A fitted model's guesses:

Tl(10-10)/monolayer MoSSe (S side down) by ML-r²SCAN+rVV10 => unrelaxed work of separation 0.5 J/m²
As3BC3O5Sr2 in R3, no. 146 by ML-HSE06 => formation energy -1.5 eV per atom
FeHf5P2 in I4/mcm, no. 140 by ML-r2SCAN => shear modulus 75 GPa
BiO4P in C2/c, no. 15 by ML-r2SCAN => mean lattice thermal conductivity with one isotope of each element at 300 K by the Boltzmann equation in r2SCAN 2.7 W/(m K)